Machine-learning estimates, not calculations

{"compound": "Fm-3m TiC(100) on Pn-3m Ag2O(100)", "method": "ML-estimated r²SCAN+rVV10", "remark": "this method failed a lab check: work of separation", "work of interfacial separation [J m⁻²]": 2.16}
{"compound": "PbTiO3 (210) [P4mm]/Li2S (110) [Fm-3m]", "method": "ML-estimated r²SCAN+rVV10", "work of interfacial separation [J m⁻²]": 0.94}
{"compound": "Cr2AlC (0001) [P63/mmc]/WSe2 (0001) [P63/mmc]", "method": "ML-estimated r²SCAN+rVV10", "remark": "this method failed a lab check: work of separation", "work of interfacial separation [J m⁻²]": 1.54}
{"compound": "Tl(0001) on S-ended Ti2SC(0001) (211 MAX structure)", "method": "ML-estimated r²SCAN+rVV10", "remark": "this method has passed no lab check, and failed one on pairs that react", "work of separation (WoS) [J m⁻²]": 1.13}